These calculated values have been blurred a little, so none is exact.

If you need the metastable ε(+1/+2) − E_v for a vacancy–C defect pair (VAs–CAs) in zinc-blende GaAs, approximate hybrid DFT (HSE06) gives about 0.43 eV.
The approximate PBE0 data give the ε(−3/−1) − E_v for a native N interstitial (Nᵢ) in wurtzite AlN (P6₃mc, hexagonal) as about 5.62 eV.
If approximate r²SCAN+rVV10 with HSE06 band edges is used for the SnO₂(101)–Ir(111) interface, the resulting n-type Schottky barrier is about -0.1 eV.
Next is an In–F defect pair (InGa–FO) in monoclinic Ga₂O₃, where approximate DFT (r2SCAN) puts the E_rel (lowest found at r = 3.65 Å, q = +1, zero at the nearest pair) at 0.1 eV.
The vacancy formation energy that approximate DFT (r2SCAN) assigns to In migration by the vacancy mechanism in Nb (Im-3m, bcc, on Nb's site, paired with a vacancy of Nb) is 2.6 eV.
We report the approximate hybrid DFT (HSE06) energy for N-site substitution in the second GaN atomic layer with respect to the main interfacial site for O incorporated on the N sublattice at the AlN-on-GaN(0001) interface (2.85×10¹⁴/cm²) as about 0.1 eV.
Question: For β-AlGaO₃/β-In₀.₂₅Al₀.₇₅GaO₃ on a (2̄01) β-AlGaO₃ substrate (remark: this method failed a lab check: barrier for holes), what is the valence band offset E_v(first layer) − E_v(second layer) in approximate dielectric-dependent hybrid + SOC? Answer: about -0.31 eV.
For the E_m (3D) of Zr migration by the vacancy mechanism in TiC (Fm-3m, rock-salt, on Ti's site, paired with a vacancy of Ti) (remark: The C atoms round a vacancy of Ti can bond to each other in many ways, of which a search meets only some), approximate DFT (r2SCAN) yields about 5.0 eV.
According to approximate hybrid DFT (HSE06), the ε(−1/0) − E_v for a Ti–La defect pair (TiZr–LaZr) in monoclinic ZrO₂ equals about 0.9 eV.
In the approximate hybrid DFT (HSE06) description of a H–S defect pair (Hᵢ–S_{P}) in zinc-blende GaP, the E_bind (neutral defects, energy released on pairing) is 1.90 eV.
In this work, the E_bind ((Cd_{Ga}–Sn_{Ga})[0] from Cd_{Ga}[−1] + Sn_{Ga}[+1], energy released on pairing) for a Sn–Cd defect pair (SnGa–CdGa) in hexagonal GaN at the approximate hybrid DFT (HSE06) level is 0.45 eV.
With the approximate DFT (r2SCAN) functional, the upper bound to the energy barrier for migration in three dimensions for Inᵢ diffusion in HfO₂ (P2₁/c, monoclinic, monoclinic, 1+ charge state) works out to about 2.49 eV.
Density functional theory with approximate DFT (r2SCAN) puts the energy of segregation to the interface from within In₀.₅Ga₀.₅As for Ga- or In-site Cd at the In₀.₅Ga₀.₅As-on-InP(001) interface (1.43×10¹⁴/cm²) at about 0.10 eV.
